Machine-learning estimates, not calculations

When Sc_Hf-Si_O in monoclinic HfO2 is calculated with ML-estimated HSE06, the Eb (positive if bound) for (Sc_Hf–Si_O)^+ formed from Sc_Hf^- + Si_O^2+ is 1.18 eV.

We ran ML-predicted HSE06 on a complex of S replacing C and vanadium replacing Si in zincblende SiC and found that its Eb (positive if bound) for Fermi level in the middle of the gap is 1 eV.